Rough figures, taken from calculations and perturbed at random

crystal; case; theory; association energy (positive = bound) for Ca_Hf′′ + V_O^•• → (Ca_Hf-V_O)^× [eV]
baddeleyite-type HfO2; (V_O–Ca_Hf) defect complex; approximate HSE06 hybrid DFT; 1.47